Neural-network predictions for possibly hypothetical materials.

- CuSiS$_2$ in I$\bar{4}$2d: ML-r2SCAN ion-clamped dielectric constant (r²SCAN) 7.55
- ErMo$_2$SbO$_9$ in C2/c: ML-r2SCAN and HSE06 electronic dielectric constant 3.71
- Ba$_7$Sn(LaO$_3$)$_6$ in R$\bar{3}$: ML-HSE06 electronic dielectric constant 3.71
- cubic pyrochlore Sc$_2$Ge$_2$O$_7$: ML-HSE06 electronic dielectric constant 4.11
- Lu$_2$SiO$_4$(CO$_3$) in P$\bar{1}$: ML-HSE06 electronic dielectric constant 3.21
- layered perovskite Rb$_2$NiF$_4$: ML-HSE06 electronic dielectric constant 2.19
- InScS$_3$ in P2$_1$/c: ML-HSE06 electronic dielectric constant 6.48
- Li$_2$HfF$_6$ in P4$_2$/mnm: ML-r2SCAN electronic dielectric constant 2.17
- ScLi2(CO3)2 in P-3: ML-r2SCAN and r2SCAN+rVV10 electronic dielectric constant 2.85
- Na$_2$Al$_{10}$SiHgSb$_2$Te$_8$ in I$\bar{4}$: ML-HSE06 electronic dielectric constant 8.1
- MgFe$_2$O$_4$ in I4$_1$/amd: ML-r2SCAN+U and HSE06 electronic dielectric constant 4.37
- Al6As4O15 in C2/c: ML-HSE06 electronic dielectric constant 2.96
- AsPO2F6 in P2/m: ML-HSE06 electronic dielectric constant 1.99
- KBiO$_2$ in C2/c: ML-r2SCAN ion-clamped dielectric constant (r²SCAN) 3.95
- GeTeO$_4$ in P2$_1$/m: ML-r2SCAN electronic dielectric constant 3.79
- KInF$_4$ in Cmcm: ML-r2SCAN and HSE06 electronic dielectric constant 1.98
- Y$_{12}$Sb$_3$AsS$_{24}$ in P2$_1$: ML-r2SCAN ion-clamped dielectric constant (r²SCAN) 7.68
- Li$_2$MnSnO$_4$ in Pc: ML-HSE06, on the structure from r2SCAN electronic dielectric constant 3.22
- SrLaMgTaO6 in Pc: ML-r2SCANh electronic dielectric constant 4.01
- KAgZrF$_6$ in P312: ML-r2SCAN electronic dielectric constant 2.08
- LiCrO$_2$ in R$\bar{3}$m: ML-r2SCAN+U and HSE06 electronic dielectric constant 4.11
- MgCdTeS in P1: ML-r2SCAN and r2SCAN+rVV10 electronic dielectric constant 5.48
- Ga$_4$Cu$_4$Sb$_4$TeSe$_3$ in R3m: ML-r2SCAN and r2SCAN+rVV10 electronic dielectric constant 13.2
- Nd$_2$MgSiO$_6$ in R$\bar{3}$: ML-HSE06 electronic dielectric constant 3.98